1. tin gallium indium oxide glass (Sn0.64Ga0.29In0.07O1.82): ML-r²SCAN (remark: a learned potential made the glass) zero-frequency dielectric constant 14.0